Estimates for ideal, clean interfaces

| crystal | method | remark | work of separation [J/m²] |
|---|---|---|---|
| cubic PtAl(100)/tetragonal ZrS(001) | surrogate r2SCAN+rVV10 | - | 1.43 |
| Fm-3m Cu(111) on Fm-3m Rb2O(110) | surrogate r2SCAN+rVV10 | this method failed a lab check: work of separation | 0.89 |
| cubic BaSnO3(100)/tetragonal LaOF(100) | surrogate r2SCAN+rVV10 | - | 1.51 |
| trigonal Li2CeP2(0001)/trigonal CaMg2N2(0001) | surrogate r2SCAN+rVV10 | - | 0.72 |